These calculated values have been blurred a little, so none is exact

At the approximate HSE06 level, the F_N-Sc_Ga complex in wurtzite GaN shows a binding energy associated with F_N(0) + Sc_Ga(0) → F_N–Sc_Ga(0) of 0.79 eV.